Q: What does ML-r2SCAN+U give for Cs4Mg2PaNi2Br15 [P212121]?
A: The enthalpy of formation is -1.65 eV/atom.

Task: estimate the ML-r2SCAN result for Zr3Zn2Ga2Ag2 [P3].
Answer: enthalpy of formation -0.34 eV/atom

Q: What does ML-r2SCAN give for CrPd7In5 [Imm2]?
A: The enthalpy of formation is -0.47 eV/atom.

Q: What does ML-r2SCAN+rVV10 give for Sc2Cu2NiTe8Pt5 [R3m]?
A: The enthalpy of formation is -0.53 eV/atom.